Estimates for ideal, clean interfaces

## Fm-3m ThN(100) on Pmc21 AlGaN2(010) [wurtzite (10-10)]
surrogate r²SCAN+rVV10 results
remark: this method failed a lab check: work of separation
interface separation energy: 2 J/m2

## hexagonal perovskite Ba5Nb4O15(0001) grown on tetragonal LaOBr(001)
surrogate r²SCAN+rVV10 results
interface separation energy: 0.29 J/m2

## cubic Ca(111) grown on hexagonal NbN(10-10)
surrogate r²SCAN+rVV10 results
interface separation energy: 2.48 J/m2

## C2/m CoGe(100) on Pm-3m LaPd3(100)
surrogate r²SCAN+rVV10 results
interface separation energy: 3.31 J/m2

## orthorhombic Fe3Al2Si4(001) grown on hexagonal Ru(0001)
surrogate r²SCAN+rVV10 results
interface separation energy: 4.77 J/m2

## Pm-3m MgPd(110) on Immm RbO(011)
surrogate r²SCAN+rVV10 results
remark: this method failed a lab check: work of separation
interface separation energy: 0.49 J/m2

## monoclinic LaVO4(010) grown on rhombohedral MgCN2(01-12)
surrogate r²SCAN+rVV10 results
interface separation energy: 0.58 J/m2

## cubic MgPd(100) grown on hexagonal Zr(0001)
surrogate r²SCAN+rVV10 results
interface separation energy: 3.81 J/m2

## cubic FeCo(110) grown on C15 ScNi2(100)
surrogate r²SCAN+rVV10 results
interface separation energy: 4 J/m2

## Sb(0001) on ThO2(110) (fluorite structure)
surrogate r²SCAN+rVV10 results
remark: this method failed a lab check: a work of adhesion's change between two substrates
work of interfacial separation per unit area: 0.49 J/m2

## pyrite-type PdAs2(110) grown on spinel ZnRh2O4(110)
surrogate r²SCAN+rVV10 results
remark: this method failed a lab check: work of separation
interface separation energy: 2.56 J/m2

## cubic RbI(110) grown on cubic TiPtGe(110)
surrogate r²SCAN+rVV10 results
interface separation energy: 0.73 J/m2

## orthorhombic BaI2(001) grown on loellingite FeAs2(010)
surrogate r²SCAN+rVV10 results
interface separation energy: 0.41 J/m2

## film of Ce(111) on Ti2N(101)
surrogate r²SCAN+rVV10 results
remark: this method has passed no lab check, and failed one on pairs that react
work of interfacial separation per unit area: 2.86 J/m2

## CsCl-type YbPd(110) grown on orthorhombic Sc2Te3(001)
surrogate r²SCAN+rVV10 results
remark: this method failed a lab check: work of separation
interface separation energy: 1.23 J/m2

## tetragonal BaTe3(100) grown on trigonal SrMg2As2(10-11)
surrogate r²SCAN+rVV10 results
interface separation energy: 0.55 J/m2

## film of Ti(0001) on Ti-terminated Ti3SiC2(0001)
surrogate r²SCAN+rVV10 results
remark: this method has passed no lab check, and failed one on pairs that react
work of interfacial separation per unit area: 4.12 J/m2

## Pbcn W2C(010) on Pm-3m YAg(110)
surrogate r²SCAN+rVV10 results
interface separation energy: 3.88 J/m2

## R-3m CdCl2(0001) on C2/m Lu2Si2O7(010)
surrogate r²SCAN+rVV10 results
interface separation energy: 0.42 J/m2

## hexagonal Pd2Si(10-10) grown on rhombohedral RbLuS2(10-14)
surrogate r²SCAN+rVV10 results
remark: this method failed a lab check: work of separation
interface separation energy: 0.88 J/m2

## cubic LaH2(110) grown on hexagonal PdTe(10-10)
surrogate r²SCAN+rVV10 results
interface separation energy: 2.15 J/m2

## hexagonal TaSi2(10-10) grown on cubic MgAu(110)
surrogate r²SCAN+rVV10 results
interface separation energy: 2.2 J/m2

## Pm-3n Nb3Au(110) on P63mc Ru7B3(11-20)
surrogate r²SCAN+rVV10 results
interface separation energy: 5.4 J/m2

## P4/mcc NbTe4(110) on P63/mmc Zr2InN(0001)
surrogate r²SCAN+rVV10 results
interface separation energy: 2.6 J/m2